Surrogate-model predictions

Within ML-estimated HSE06, the (Hf_i + K_i) complex in baddeleyite-type HfO2 is found to have a binding energy for (Hf_i-K_i)^{••••} from Hf_i^{•••} + K_i^{•} (isolated defects minus complex) of -0.47 eV.